Crystal, Symmetry, Method, Remark, Result
Nd2Sm2Ni12Bi3P3, P312, ML-r2SCAN meta-GGA, -, free-carrier plasma frequency 2.37 eV
CaRhPtGa2, I-4m2, ML-r2SCAN meta-GGA, -, modulus of rigidity (G) 44.8 GPa
orthorhombic PtO2(110) covered by β-Mo2N(001), -, ML-r2SCAN+rVV10 with HSE06 band edges, this method failed a lab check, φ_Bn 1.06 eV
amorphous Si58Al32Sr10 oxide, -, an ML model of a learned potential, -, density 2.59 g/cc